Machine-learning estimates, not calculations

With ML-r2SCAN+rVV10, we obtain for Fd-3m Si(110) on Immm Rb2PtS2(013) a work of interfacial separation of 1.01 J m-2. Calculations on Sn(101)/Ru(10-11) with ML-r2SCAN+rVV10 yield a work of interfacial separation of 3.56 J m-2.